Properties predicted by machine learning for known or invented materials (not calculations)

Q: What does ML-PBE0 give for (OF2)(CsF5) in Pm?
A: The estimated energy gap is 5.22 eV.

Task: estimate the ML-HSE06 hybrid DFT result for Y4TeSe3F4 in P1.
Answer: estimated energy gap 2.47 eV

Q: What does ML-HSE06 hybrid DFT give for Br2ClK3 in P-3m1?
A: The estimated energy gap is 5.76 eV.

Task: estimate the ML-HSE06 hybrid DFT result for Ag4Mg5Pd in P4/mmm.
Answer: estimated energy gap 0.00 eV

Task: estimate the ML-HSE06 hybrid DFT result for Zr8Zn2P3N3 in P63/mmc.
Answer: estimated energy gap 0.00 eV

Task: estimate the ML-HSE06 hybrid DFT result for Cu2InTe3 in Ima2.
Answer: estimated energy gap 0.00 eV

Q: What does ML-HSE06 hybrid DFT give for BiInS2 in R-3m?
A: The estimated energy gap is 0.00 eV.

Q: What does ML-HSE06 hybrid DFT give for Y2BiGaS6 in P21/m?
A: The estimated energy gap is 2.65 eV.

Q: What does ML-HSE06 hybrid DFT give for As6Ba3Ta in C2/m?
A: The estimated energy gap is 0.00 eV.

Task: estimate the ML-HSE06 hybrid DFT result for GeHg11K12Sb12Se36 in Cm.
Answer: estimated energy gap 1.59 eV

Q: What does ML-GW (G0W0@r2SCAN) give for B4BaO7 in Pmn21?
A: The estimated energy gap is 10.49 eV.

Q: What does ML-DD-r2SCANH with spin-orbit coupling give for PdS2 in P63/m?
A: The estimated energy gap is 1.12 eV.

Task: estimate the ML-GW (G0W0@r2SCAN) result for CuGeKS3 in C2/c.
Answer: estimated energy gap 1.98 eV

Task: estimate the ML-HSE06 hybrid DFT result for CsMnO4Y in Pbcm.
Answer: estimated energy gap 2.33 eV

Q: What does ML-HSE06 hybrid DFT give for Cl5K in Cm?
A: The estimated energy gap is 3.49 eV.

Task: estimate the ML-HSE06 hybrid DFT result for S9SeSi12Te2 in P21/c.
Answer: estimated energy gap 0.74 eV